Estimated by a model fitted to DFT

Formula  System  Theory  Remark  E(+1/0) − E_VBM [eV]
monoclinic HfO2  Ag_Hf substitution next to lutetium replacing a hafnium atom  ML-estimated HSE06  shallow levels aren't counted  0.41